Neural-network predictions for materials that may not exist (not simulated directly)

With ML-r2SCAN+rVV10, we obtain for a SiO<sub>2</sub>(110) (I-42d)/orthorhombic TiB(210) stack, fit 2 (remark: this method failed a lab check) a work of separation per unit area of 2.60 J/m2.

Calculations on a-Ca<sub>0.49</sub>Hf<sub>0.22</sub>La<sub>0.2</sub>Sr<sub>0.09</sub>O<sub>1.32</sub> with ML-r2SCAN+rVV10 (remark: a learned potential made the glass) yield a modulus of elasticity of 81 GPa.

Calculations on Fddd Ag2SO4(001) on P31c Si3N4(10-10) with ML-r2SCAN+rVV10 with HSE06 band edges yield a valence band offset of Ag<sub>2</sub>SO<sub>4</sub> with respect to Si<sub>3</sub>N<sub>4</sub> of -0.47 eV.

Calculations on the (121) surface of AgGa2Al9 (I4/m) with ML-r2SCAN yield a surface energy of 0.80 J/m2.

Calculations on CaAg<sub>3</sub>Sb<sub>2</sub>(20-1) (C2/m) with ML-r2SCAN yield a work function Φ of 4.09 eV.

Calculations on lithium in tungsten at 850 K with ML-r2SCAN yield a Gibbs energy of GB segregation of -0.81 eV.

Calculations on La<sub>2</sub>Pd<sub>4</sub>InPb<sub>3</sub> (P4/mcc) with ML-r2SCAN yield an unscreened plasma frequency of 4.02 eV.

Calculations on Zr<sub>4</sub>SiTl<sub>3</sub>(010) (P2/c) with ML-r2SCAN+rVV10 yield a work function Φ of 4.15 eV.

Calculations on PuZr<sub>3</sub>C<sub>4</sub> (Fdd2) with ML-PBEsol + spin-orbit coupling yield a room-temperature resistivity of 80 uOhm cm.

With ML-r2SCAN+rVV10, we obtain for K2NaCaF5 (Cmc21) a heat of formation of -3.39 eV atom⁻¹.

With ML-r2SCAN, we obtain for Sr<sub>2</sub>Al<sub>2</sub>ZrO<sub>7</sub> (Cmm2) a modulus of rigidity of 61 GPa.

Calculations on amorphous Al44Se26B22Sr8 oxide with ML-r2SCAN (remark: a learned potential made the glass) yield a zero-frequency dielectric constant of 7.21.

Calculations on a cubic ScNiBi(110)/orthorhombic Mo<sub>2</sub>C(010) stack with ML-r2SCAN+rVV10 (remark: this method failed a lab check) yield a work of separation per unit area of 3.10 J/m2.

With ML-r2SCAN+rVV10, we obtain for bilayer IrPS (remark: this method failed a lab check) a separation energy per unit area of 0.444 J/m2.

With ML-r2SCAN+rVV10, we obtain for ML GaSe on an Au(111) electrode an unrelaxed separation energy per unit area of 0.50 J/m2.

With ML-r2SCAN, we obtain for TiAl2C3 (Immm) a modulus of rigidity of 128 GPa.